Surrogate-model predictions

Compound; Space group; System; Theory; Migration barrier [eV]
Y2O3; Ia-3; S migration by the interstitial mechanism, bixbyite, charge -2; ML-estimated r²SCAN; 1.63